Rough figures, taken from calculations and perturbed at random.

The conduction band offset ΔEc (positive if lower in RbI) obtained with approximate r2SCAN+rVV10 with HSE06 band edges for the BaZnO2 (01-12)/RbI (100) interface is -0.09 eV.
Approximate r²SCAN unrelaxed work of adhesion for SbW on amorphous Al2O3 (remark: a learned potential made the glass): about 0.13 J m⁻².
If you need the dopant energy at the interface relative to that in bulk Si0.5Ge0.5 for Si0.5Ge0.5 on (001) Si with Be substitution for either Ge or Si at the interface (1.69×10¹⁴ per cm²) (remark: the alloy is an ordered stand-in), approximate r²SCAN gives about 0.07 eV.
Here the migration energy (Em) for three-dimensional transport for K_i migration in CaF2 (calcium difluoride) (#225, fluorite-type, q = +1) is given by approximate r²SCAN as about 1.93 eV.
Applied to vanadium in Ru at 800 K, approximate r²SCAN gives the ΔG_seg at grain boundaries as -0.16 eV.
Result for Pm-3m FeRh(110) on F-43m TiNiSn(110) (remark: this method failed a lab check: a barrier's change between two metals on one substrate), approximate r2SCAN+rVV10 with HSE06 band edges level, φBn: 0.2 eV.
This section concerns the gallium impurity occupying silicon site 4 in plane 3, surrounded by 4 Si, at an amorphous Co0.50Si0.50 contact on silicon (sample 3), whose E_seg relative to the bulk in approximate r2SCAN (Ansatz, on VASP's structure) is about -0.15 eV.
The approximate HSE06 + spin-orbit coupling prediction for the valence band offset ΔEv (positive if lower in Cd0.1875Mg0.8125S0.75Se0.25) of Zn0.875Cd0.125Se/Cd0.1875Mg0.8125S0.75Se0.25 on GaAs(110) is 1.10 eV.
Approximate r²SCAN | N on O's site next to Ti on In's site in bixbyite In2O3 (Ia-3) | energy of the lowest-lying structure found with net charge 0 and pair distance 4.03 Å, referenced to the closest pair | 0.05 eV
